Learned estimates of DFT results for known or invented materials (not simulated directly)

Calculations on the (11-20) surface of Tm3Ni7B2 [P63/mmc] with ML-r2SCAN yield a surface energy of 2.04 J/m^2.

With ML-r2SCAN, we obtain for a (101)-oriented surface of Hf3Zr3N5 [C2/m] a surface energy of 1.70 J/m^2.

With ML-DD-RSH-CAM, we obtain for a H interstitial (H_i) in PuPoO4 [I41/amd] (remark: further charges may be stable) a (−1/0) level relative to the valence band maximum of 3.17 eV.

Calculations on Ti3V3Zn2Tc6Rh [R3] with ML-r2SCAN yield a formation energy per atom of -0.39 eV/atom.

Calculations on orthorhombic Ni2Si(001) on a tetragonal InGaSb2(100) [zincblende (110)] substrate with ML-r2SCAN+rVV10 with HSE06 band edges (remark: this method failed a lab check) yield an electron injection barrier of -0.07 eV.

With ML-r2SCAN+rVV10 with HSE06 band edges, we obtain for a N-for-S substitution (N_S) in barium zirconium sulfide [Pnma] (in the growth environment that most promotes this defect) (remark: further charges may be stable) a defect formation enthalpy with the Fermi energy at midgap of 1.94 eV.

With ML-r2SCAN+rVV10, we obtain for ScAg2Bi7 [Pmmm] a predicted energy gap of 0.00 eV.

Calculations on a (001)-oriented surface of LaWRe [Cmcm] with ML-r2SCAN yield an electron work function of 2.58 eV.

With ML-r2SCAN+rVV10, we obtain for bilayer V2Te2O7F2 (remark: this method failed a lab check) an interlayer separation energy of 0.795 J/m^2.

With ML-r2SCAN, we obtain for a single tantalum impurity atom in hafnium [P63/mmc] a solution energy E_sol (elemental solute reference) of 0.67 eV.

Calculations on PrGaO3 [R-3c] with ML-r2SCAN yield an electron effective mass of 0.44 m_0.

Calculations on Mn2CuIr [Pnma] with ML-r2SCAN yield a bulk resistivity at room temperature of 51 μΩ-cm.

Calculations on Zn5NiSn3 [P63/mcm] with ML-r2SCAN (remark: without LO-TO splitting) yield a maximum zone-center phonon frequency (no LO-TO splitting) of 224 cm⁻¹.

With ML-HSE06 + spin-orbit coupling, we obtain for the junction between AlGaP (68.75% Al) and In0.375Al0.0625Ga0.5625P on GaAs(001) (remark: this method failed a lab check) a conduction band discontinuity ΔE_c (positive if higher in In0.375Al0.0625Ga0.5625P) of 0.43 eV.

With ML-r2SCAN on a learned potential's paths, we obtain for Sr_i diffusion in Sr6ThO8 [Fm-3m] (ion charge: 2, path: the easiest) a migration barrier of 2.73 eV.

Calculations on SrPrCrO4 [Cmc21] with ML-r2SCAN+U yield a bulk modulus of 151 GPa.

With ML-r2SCAN, we obtain for a (121)-oriented surface of Sr2CoO3 [Immm] (from the bulk band edges) a valence band maximum below the vacuum level of 3.39 eV.

With ML-r2SCAN with HSE06 band edges, we obtain for a Cl-for-O substitution (Cl_O) in lutetium tantalate [I41/a] (remark: further charges may be stable) a (0/+1) level relative to the valence band maximum of 4.54 eV.

With ML-r2SCAN+rVV10 with HSE06 band edges, we obtain for Cmcm La3TaO7(001) on C2/c Ta2O5(100) a valence band discontinuity ΔE_v (positive if higher in La3TaO7) of 0.79 eV.

With ML-r2SCAN, we obtain for PdO2 [Pnnm] (at 300 K) a lattice thermal conductivity without isotope scattering of 73 W/m-K.

With ML-HSE06 on a learned potential's paths, we obtain for Ag vacancy (Va_Ag) diffusion in silver indium oxide [R-3m] (ion charge: 1, path: the easiest) a migration barrier of 0.52 eV.

Calculations on Ba8Sr8Se3S3 [C2] with ML-r2SCAN+D4 yield an elastic shear modulus of 9.1 GPa.

With ML-r2SCAN, we obtain for Hf14YTaO32 [P1] a formation energy per atom of -3.77 eV/atom.

Calculations on Cu(111)/YOF(0001) (rhombohedral oxyfluoride type) with ML-r2SCAN+rVV10 with HSE06 band edges yield an electron injection barrier of 3.34 eV.

With ML-r2SCAN, we obtain for LaBiO3 [P4/mmm] a formation energy per atom of -2.38 eV/atom.

With ML-HSE06 + spin-orbit coupling, we obtain for the junction between InAlP (87.5% In) and AlAs on Zn0.25Cd0.75Se(001) (remark: this method failed a lab check) a valence band discontinuity ΔE_v (positive if higher in In0.875Al0.125P) of -0.08 eV.

Calculations on fcc Cu(111) on a rhombohedral NaScO2(0001) substrate with ML-r2SCAN+rVV10 with HSE06 band edges (remark: this method failed a lab check) yield an electron injection barrier of 4.78 eV.

With ML-r2SCAN, we obtain for Sr4Zn2Al3 [I4cm] a bare plasma frequency ω_pl of 2.65 eV.

With ML-r2SCAN+rVV10, we obtain for Os(0001)/K-terminated KMgF3(001) (cubic perovskite type) (remark: this method failed a lab check) a work of separation (WoS) of 0.33 J/m^2.

Calculations on Ba3O(ZrO4) [Pna21] with ML-G0W0 with spin-orbit coupling yield a predicted energy gap of 5.21 eV.

Calculations on a (001)-oriented surface of NaY2Au4 [I4/mmm] with ML-r2SCAN yield an electron work function of 1.91 eV.

Calculations on B10H16N4O5 [C2/c] with ML-r2SCAN+rVV10 yield an electron effective mass of 4.6 m_0.